WO2Cl2 (space group Pmc21), interstitial H / ML-DD-RSH-CAM (remark: further charges may be stable) / (+1/0) defect level above the top of the valence band: 3.16 eV
monoclinic Y2NBr3 (space group C2/m), V_Y / ML-r2SCAN with HSE06 band edges (remark: further charges may be stable) / (+1/0) defect level above the top of the valence band: 1.15 eV
orthorhombic neodymium tantalum oxide (Nd3TaO7) (space group C222_1), Ta_i / ML-r2SCAN with HSE06 band edges (remark: further charges may be stable; 4f levels left out) / (+1/0) defect level above the top of the valence band: 3.97 eV
LiAg3O2 (space group Ibam), interstitial O / ML-DFT-HSE06 (remark: further charges may be stable) / (+1/0) defect level above the top of the valence band: 0.17 eV
LaYAl2O6 (space group Pmc21), Y vacancy / ML-r2SCAN with HSE06 band edges (remark: further charges may be stable) / (+1/0) defect level above the top of the valence band: 0.82 eV
orthorhombic Cs3IO5 (space group Cmcm), Sr_Cs / ML-DFT-HSE06 (remark: further charges may be stable) / (+1/0) defect level above the top of the valence band: 2.91 eV
orthorhombic yttrium metaborate (YB3O6) (space group Ibam), Zr_Y / ML-r2SCAN with HSE06 band edges (remark: further charges may be stable) / (+1/0) defect level above the top of the valence band: 4.44 eV
monoclinic YC3N5 (space group P2_1/c), Y_C / ML-DFT-HSE06 (remark: further charges may be stable) / (+1/0) defect level above the top of the valence band: 1.53 eV
tetragonal Mg2Zn3SeS4 (space group I-4m2), Al_Zn / ML-DFT-HSE06 (remark: further charges may be stable) / (+1/0) defect level above the top of the valence band: 3.47 eV
Y2Al7Cd14Cu7O32 (space group P-1), Mn on Cu's site / ML-DFT-HSE06 (remark: further charges may be stable) / (+1/0) defect level above the top of the valence band: 1.48 eV
orthorhombic lanthanum iron oxide (La3FeO6) (space group Cmc2_1), V_O / ML-DD-RSH-CAM (remark: further charges may be stable) / (+1/0) defect level above the top of the valence band: 4.96 eV
cubic Zn3NF3 (space group Pm-3m), Zn_i / ML-r2SCAN with HSE06 band edges (remark: further charges may be stable) / (+1/0) defect level above the top of the valence band: 2.92 eV